Estimated by a model fitted to DFT

Calculations on I4/mcm Ta₂Ni (110) on P6₃/mmc Co (0001) with ML-estimated r²SCAN+rVV10 yield an ideal work of separation of 5.13 J/m².
Calculations on Fm3̄m TiC (100) on P6̄m2 WC (101̄0) with ML-estimated r²SCAN+rVV10 yield an ideal work of separation of 3.2 J/m².
Calculations on I4₁/amd SrCu₂O₂ (101) on P3₁21 GaPO₄ (0001) with ML-estimated r²SCAN+rVV10 yield an ideal work of separation of 2.05 J/m².
Calculations on Fm3̄m TaC (100) on P3̄1m CdAs₂O₆ (101̄0) with ML-estimated r²SCAN+rVV10 (remark: this method failed a lab check: work of separation) yield an ideal work of separation of 2.71 J/m².
Calculations on Fm3̄m YSb (100) on P6₃/mmc Mg (0001) with ML-estimated r²SCAN+rVV10 yield an ideal work of separation of 0.94 J/m².
Calculations on K(110) on Ta2Si(101) (CuAl2 structure) with ML-estimated r²SCAN+rVV10 (remark: this method has passed no lab check, and failed one on pairs that react) yield an ideal work of separation of 0.96 J/m².
With ML-estimated r²SCAN+rVV10, we obtain for Cmcm V₂B₃ (010) on Fd3̄m ZrMo₂ (110) an ideal work of separation of 4.9 J/m².
With ML-estimated r²SCAN+rVV10, we obtain for Pm3̄m TbMg (100) on Cmcm La₃TaO₇ (001) (remark: this method failed a lab check: work of separation) an ideal work of separation of 2.08 J/m².
With ML-estimated r²SCAN+rVV10, we obtain for R3̄c AlF₃ (011̄2) on P3₂21 SiO₂ (101̄1) an ideal work of separation of 1.45 J/m².
Calculations on Pm3̄m K₃AuO (100) on I4/mmm Na₂HgO₂ (001) with ML-estimated r²SCAN+rVV10 yield an ideal work of separation of 0.26 J/m².
Calculations on Fm3̄m NdTe (100) on R3̄m Ti₈C₅ (011̄2) with ML-estimated r²SCAN+rVV10 yield an ideal work of separation of 1.56 J/m².
Calculations on I4/mcm CuAl₂ (211) on Fm3̄m PbS (100) with ML-estimated r²SCAN+rVV10 (remark: this method failed a lab check: work of separation) yield an ideal work of separation of 1.01 J/m².